Estimates, from a fitted model

ML-estimated isotropic shear modulus [GPa]:
strontium erbium gallium oxide Sr4ErGa3O10: 49.1
LaDy3In3Au6 intermetallic: 33.3
potassium sodium aluminum iodide KNaAlI5: 4.72
Fe0.9Cu0.1 intermetallic: 66
Fe6Si3Te2O16: 42.7
Cu0.1Al0.9: 42.8
Zr0.39Er0.61Fe2 intermetallic: 61
BaRe3 (space group R-3m): 39.4
potassium sodium copper fluoride K0.9Na0.1CuF3: 28.7
BrEuO4Zn3: 35.1
Zr3Al2B4Ru2: 133
hafnium aluminum carbide Hf3AlC: 96
Cu3Sn4: 32.4
BaPt(IO3)4: 17.6
PrTl intermetallic: 17.2
NiAg5 intermetallic (space group #216): 34.7
ZnGa intermetallic: 31.5
manganese aluminum silicide Mn2AlSi2: 89
potassium barium cobalt fluoride KBaCoF5: 24.1
CN4: 7.2
Ca0.9Y0.1 intermetallic: 9.0
sodium mercury aluminum antimonide Na2HgAlSb2: 14.6
barium hafnium fluoride Ba3HfF10: 28.9
holmium nitride Ho5N3: 60